Estimates for ideal, clean interfaces

When hexagonal Sr(10$\bar{1}$1) with an orthorhombic FeB(001) overlayer is calculated with ML-estimated r2SCAN+rVV10, the work of separation (WoS) is 1.78 J/m^2.

We ran ML-estimated r2SCAN+rVV10 on cubic C(100) with a cubic Cu$_{3}$Au(100) overlayer (remark: this method failed a lab check: work of separation) and found that its work of separation (WoS) is 4.01 J/m^2.

We ran ML-estimated r2SCAN+rVV10 on P63mc MgTe(10-10) on P63mc CdSe(11-20) and found that its work of separation (WoS) is 0.43 J/m^2.

We ran ML-estimated r2SCAN+rVV10 on cuprite Cu$_{2}$O(110) with an orthorhombic BaPbO$_{3}$(121) overlayer and found that its work of separation (WoS) is 1.57 J/m^2.

When monoclinic ScNbO$_{4}$(110) with a monoclinic ScTaO$_{4}$(110) overlayer is calculated with ML-estimated r2SCAN+rVV10, the work of separation (WoS) is 1.96 J/m^2.

When I4/mmm RbAgO(110) on Pna21 BeSiN2(100) is calculated with ML-estimated r2SCAN+rVV10, the work of separation (WoS) is 1.37 J/m^2.

When tetragonal InGaP$_{2}$(100) [zincblende (110)] with a tetragonal CuGaSe$_{2}$(110) overlayer is calculated with ML-estimated r2SCAN+rVV10, the work of separation (WoS) is 1.45 J/m^2.

When hexagonal WS$_{2}$(0001) with a C15 YPt$_{2}$(111) overlayer is calculated with ML-estimated r2SCAN+rVV10 (remark: this method failed a lab check: work of separation), the work of separation (WoS) is 1.37 J/m^2.

When P-62m TaN(10-10) on Fddd TiGe2(010) is calculated with ML-estimated r2SCAN+rVV10, the work of separation (WoS) is 2.97 J/m^2.

When tetragonal CoPt(001) with a hexagonal MoN(11$\bar{2}$0) overlayer is calculated with ML-estimated r2SCAN+rVV10, the work of separation (WoS) is 4.04 J/m^2.

We ran ML-estimated r2SCAN+rVV10 on orthorhombic Sr$_{3}$GeO(100) with a tetragonal W$_{5}$Si$_{3}$(100) overlayer (remark: this method failed a lab check: work of separation) and found that its work of separation (WoS) is 1.48 J/m^2.

When trigonal SrMg$_{2}$Bi$_{2}$(0001) with a cubic CuI(110) overlayer is calculated with ML-estimated r2SCAN+rVV10, the work of separation (WoS) is 0.49 J/m^2.

We ran ML-estimated r2SCAN+rVV10 on Pnma PdSi(111) on Pnma Pt2Ge3(100) and found that its work of separation (WoS) is 2.84 J/m^2.

When P63/mmc WSe2(0001) on Pnma Ca2Ge(100) is calculated with ML-estimated r2SCAN+rVV10, the work of separation (WoS) is 0.65 J/m^2.

We ran ML-estimated r2SCAN+rVV10 on rhombohedral SnSb$_{2}$Te$_{4}$(0001) with a rhombohedral PdCoO$_{2}$(01$\bar{1}$5) overlayer (remark: this method failed a lab check: work of separation) and found that its work of separation (WoS) is 1.42 J/m^2.

We ran ML-estimated r2SCAN+rVV10 on orthorhombic Ba$_{2}$ZnSb$_{2}$(110) with a tetragonal CuGaSe$_{2}$(101) overlayer and found that its work of separation (WoS) is 0.69 J/m^2.